compound & space group & functional & electron mass (along c) [m_e] \\
\hline
EuRbI$_3$ & Cmcm & ML-r2SCAN+rVV10 & 0.78 \\
CdBa$_2$F$_6$ & Cc & ML-r2SCAN+U & 0.60 \\
BeCl$_2$ & Pbca & ML-r2SCAN & 0.78 \\
Mg$_6$N$_3$HBr$_2$ & P$\bar{3}$m1 & ML-r2SCAN & 0.46 \\
C14H12Cl2Mn2 & P1 & ML-r2SCAN+rVV10 & 5.1 \\
Sr$_4$PS$_2$I & I4/mmm & ML-r2SCAN+rVV10 & 0.50 \\
NaMnI3 & Pnma & ML-r2SCAN+rVV10 & 4.9 \\
SrAl$_2$O$_4$ & P2$_1$/c & ML-r2SCAN & 0.43 \\
SrCa$_2$N$_2$ & Pbcn & ML-r2SCAN+U+rVV10 & 0.35 \\
Sr$_4$Nb$_2$S$_9$ & P$\bar{3}$c1 & ML-r2SCAN & 2.55 \\
AgGa$_5$Se$_4$S$_4$ & P$\bar{4}$2m & ML-r2SCAN & 0.263 \\
Mg$_2$CuIrO$_6$ & I4/mmm & ML-r2SCAN & 2.27 \\